Approximate values from a learned model for materials that may not exist:

GaAs₁₋ₓSbₓ (x = 0.75)/CdS₁₋ₓSeₓ (x = 0.125) heterojunction on a (110) InAs substrate by ML-HSE06 with spin–orbit coupling (remark: this method failed a lab check) => hole barrier from the first layer into the second 1.74 eV
Si/AlAs₁₋ₓSbₓ (x = 0.25) heterojunction on a (001) InP substrate by ML-HSE06 with spin–orbit coupling (remark: this method failed a lab check) => hole barrier from the first layer into the second 0.24 eV
GaAs0.25Sb0.75/Al0.9375Ga0.0625As on Ge(110) by ML-HSE06 with spin–orbit coupling (remark: this method failed a lab check) => hole barrier from the first layer into the second 1.53 eV
AlₓGa₁₋ₓN (x = 0.25)/Mg₀.₃₇₅Cd₀.₀₆₂₅Zn₀.₅₆₂₅O heterojunction on a (0001) ZnO substrate by ML-HSE06 with spin–orbit coupling (remark: this method failed a lab check) => hole barrier from the first layer into the second 0.17 eV
AlSb/In0.1875Al0.8125P on GaAs(001) by ML-HSE06 with spin–orbit coupling (remark: this method failed a lab check) => hole barrier from the first layer into the second 1.54 eV
In₀.₇₅Al₀.₁₈₇₅Ga₀.₀₆₂₅As/InAs₀.₀₆₂₅P₀.₆₈₇₅Sb₀.₂₅ heterojunction on a (001) Hg₀.₃₁₂₅Mg₀.₆₈₇₅Se substrate by ML-HSE06 with spin–orbit coupling (remark: this method failed a lab check) => hole barrier from the first layer into the second -0.21 eV
InₓAl₁₋ₓP (x = 0.625)/InₓAl₁₋ₓAs (x = 0.4375) heterojunction on a (001) InP substrate by ML-HSE06 with spin–orbit coupling (remark: this method failed a lab check) => hole barrier from the first layer into the second -0.22 eV
AlₓGa₁₋ₓP (x = 0.8125)/InₓAl₁₋ₓP (x = 0.0625) heterojunction on a (110) ZnS₀.₈₁₂₅Se₀.₁₈₇₅ substrate by ML-HSE06 with spin–orbit coupling (remark: this method failed a lab check) => hole barrier from the first layer into the second 0.01 eV
Si₀.₅₆₂₅Ge₀.₃₁₂₅Sn₀.₁₂₅/Al₀.₂₅Ga₀.₇₅As₀.₅₆₂₅Sb₀.₄₃₇₅ heterojunction on a (001) Si substrate by ML-HSE06 with spin–orbit coupling (remark: this method failed a lab check) => hole barrier from the first layer into the second -0.15 eV
In0.1875Al0.125Ga0.6875As/AlAs0.8125Sb0.1875 on GaAs(001) by ML-HSE06 with spin–orbit coupling (remark: this method failed a lab check) => hole barrier from the first layer into the second 0.18 eV
InₓGa₁₋ₓAs (x = 0.125)/AlₓGa₁₋ₓAs (x = 0.875) heterojunction on a (001) GaAs₀.₈₇₅Sb₀.₁₂₅ substrate by ML-HSE06 with spin–orbit coupling (remark: this method failed a lab check) => hole barrier from the first layer into the second 0.50 eV
In₀.₀₆₂₅Al₀.₄₃₇₅Ga₀.₅As/ZnTe heterojunction on a (001) ZnTe substrate by ML-HSE06 with spin–orbit coupling (remark: this method failed a lab check) => hole barrier from the first layer into the second 0.13 eV
Ge/AlₓGa₁₋ₓAs (x = 0.25) heterojunction on a (001) Si₀.₁₈₇₅Ge₀.₈₁₂₅ substrate by ML-HSE06 with spin–orbit coupling (remark: this method failed a lab check) => hole barrier from the first layer into the second 0.74 eV
ZnₓCd₁₋ₓSe (x = 0.1875)/InP heterojunction on a (110) Ge substrate by ML-HSE06 with spin–orbit coupling (remark: this method failed a lab check) => hole barrier from the first layer into the second -0.31 eV
In0.6875Ga0.3125As/In0.1875Ga0.8125As0.375Sb0.625 on GaAs0.3125Sb0.6875(110) by ML-HSE06 with spin–orbit coupling (remark: this method failed a lab check) => hole barrier from the first layer into the second -0.50 eV
Si₁₋ₓGeₓ (x = 0.96875)/AlₓGa₁₋ₓAs (x = 0.5625) heterojunction on a (001) Al₀.₁₂₅Ga₀.₈₇₅As substrate by ML-HSE06 with spin–orbit coupling (remark: this method failed a lab check) => hole barrier from the first layer into the second 0.93 eV
Ge/In₀.₁₂₅Ga₀.₈₇₅As₀.₆₈₇₅Sb₀.₃₁₂₅ heterojunction on a (110) Sn substrate by ML-HSE06 with spin–orbit coupling (remark: this method failed a lab check) => hole barrier from the first layer into the second 0.34 eV
AlₓGa₁₋ₓN (x = 0.5625)/In₀.₀₆₂₅Al₀.₁₈₇₅Ga₀.₇₅N heterojunction on a (101̄0) GaN substrate by ML-HSE06 with spin–orbit coupling (remark: this method failed a lab check) => hole barrier from the first layer into the second -0.26 eV
AlₓGa₁₋ₓAs (x = 0.5625)/Si₀.₇₅Ge₀.₁₅₆₂₅Sn₀.₀₉₃₇₅ heterojunction on a (001) Ge substrate by ML-HSE06 with spin–orbit coupling (remark: this method failed a lab check) => hole barrier from the first layer into the second -0.44 eV
In0.125Al0.875As/In0.125Al0.875P on GaP(001) by ML-HSE06 with spin–orbit coupling (remark: this method failed a lab check) => hole barrier from the first layer into the second 0.71 eV
GaP₁₋ₓSbₓ (x = 0.375)/In₀.₁₈₇₅Al₀.₈₁₂₅As₀.₂₅P₀.₆₂₅Sb₀.₁₂₅ heterojunction on a (110) GaAs substrate by ML-HSE06 with spin–orbit coupling (remark: this method failed a lab check) => hole barrier from the first layer into the second 0.66 eV
GaAs₁₋ₓSbₓ (x = 0.375)/Al₀.₄₃₇₅Ga₀.₅₆₂₅As₀.₁₂₅Sb₀.₈₇₅ heterojunction on a (001) GaSb substrate by ML-HSE06 with spin–orbit coupling (remark: this method failed a lab check) => hole barrier from the first layer into the second 0.14 eV
ZnₓCd₁₋ₓSe (x = 0.25)/GaP heterojunction on a (110) Hg₀.₅₆₂₅Zn₀.₄₃₇₅S₀.₅Se₀.₅ substrate by ML-HSE06 with spin–orbit coupling (remark: this method failed a lab check) => hole barrier from the first layer into the second -0.51 eV
In₀.₁₈₇₅Ga₀.₈₁₂₅As₀.₈₇₅P₀.₁₂₅/Hg₀.₅Zn₀.₃₇₅Mg₀.₁₂₅S heterojunction on a (110) GaAs substrate by ML-HSE06 with spin–orbit coupling (remark: this method failed a lab check) => hole barrier from the first layer into the second 1.10 eV
AlₓGa₁₋ₓAs (x = 0.125)/AlₓGa₁₋ₓAs (x = 0.4375) heterojunction on a (001) Si₀.₁₈₇₅Ge₀.₈₁₂₅ substrate by ML-HSE06 with spin–orbit coupling (remark: this method failed a lab check) => hole barrier from the first layer into the second 0.18 eV
In0.5Ga0.5As/Zn0.5625Cd0.4375S on In0.375Ga0.625As(001) by ML-HSE06 with spin–orbit coupling (remark: this method failed a lab check) => hole barrier from the first layer into the second 1.29 eV
InₓGa₁₋ₓSb (x = 0.0625)/In₀.₃₇₅Ga₀.₆₂₅As₀.₃₁₂₅Sb₀.₆₈₇₅ heterojunction on a (001) Al₀.₅₆₂₅Ga₀.₄₃₇₅Sb substrate by ML-HSE06 with spin–orbit coupling (remark: this method failed a lab check) => hole barrier from the first layer into the second 0.11 eV
InₓGa₁₋ₓAs (x = 0.8125)/AlₓGa₁₋ₓSb (x = 0.625) heterojunction on a (001) In₀.₅Al₀.₅As substrate by ML-HSE06 with spin–orbit coupling (remark: this method failed a lab check) => hole barrier from the first layer into the second -0.53 eV
GaAs/In0.25Al0.75As0.6875P0.3125 on In0.25Al0.75P(001) by ML-HSE06 with spin–orbit coupling (remark: this method failed a lab check) => hole barrier from the first layer into the second 0.50 eV
GaSb/GaAs₁₋ₓSbₓ (x = 0.3125) heterojunction on a (001) InP substrate by ML-HSE06 with spin–orbit coupling (remark: this method failed a lab check) => hole barrier from the first layer into the second 0.49 eV
GaAs0.5Sb0.5/Al0.25Ga0.75Sb on In0.875Ga0.125As(110) by ML-HSE06 with spin–orbit coupling (remark: this method failed a lab check) => hole barrier from the first layer into the second -0.17 eV
In0.1875Al0.125Ga0.6875As/In0.125Al0.875N0.625As0.375 on InP0.9375Sb0.0625(110) by ML-HSE06 with spin–orbit coupling (remark: this method failed a lab check) => hole barrier from the first layer into the second 0.71 eV